Provenance: each value below was estimated by a machine-learned model emulating the named method, and none was calculated or measured. Some random noise has been added.

We consider a complex of the iron interstitial and carbon incorporated on the nitrogen sublattice (Fe_i–C_N) in c-BN, for which the ML-predicted DFT-HSE06 E_b for neutral pair from neutral constituents (positive means attraction) is 4.74 eV.
The ML-predicted DFT-HSE06 functional places the incremental binding energy (separate cluster and interstitial minus the combined complex, all neutral) for the aluminum interstitial trapped by a dopant-vacancy complex of composition Te2V in diamond cubic Si at 3.35 eV.
For As(S)–O(i) in molybdenite (MoS2) (P63/mmc, No. 194), ML-predicted DFT-HSE06 gives the E_bind for neutral defects (energy cost of separating the pair) as about 0.5 eV.
Next is the gold interstitial at the buried interface of ZrW2-covered Si(110) (remark: an idealized interface), where ML-predicted DFT-r2SCAN puts the dopant segregation energy (positive if the dopant prefers the semiconductor interior to every interface site) at -3.8 eV.
For Ag(111) on VN(001) (rock salt type) with 14.3 atoms of carbon per square nanometre where the two meet (remark: not checked against measurements), the separation energy per unit area (after relaxation, impurity kept on the side that minimizes the energy) at the ML-predicted DFT-r2SCAN level of theory is 0.4 J/m².
Our ML-predicted DFT-HSE06 estimate of the binding energy (positive if they attract) (between neutral defects) for a N–Fe defect pair (N_Ge–Fe_Ge) in diamond-cubic germanium (No. 227) is 1.9 eV.
